Approximate values from a learned model for known or invented materials.

We ran ML-r²SCAN+U+rVV10 on Cd(HSeO₃)₂·4H₂O (No. 15) (remark: without LO-TO splitting) and found that its maximum zone-center phonon frequency (no LO-TO splitting) is 3546 cm-1.

We ran ML-r2SCAN on Ag₈Sn₂PdAu (No. 47) and found that its shear modulus is 24.5 GPa.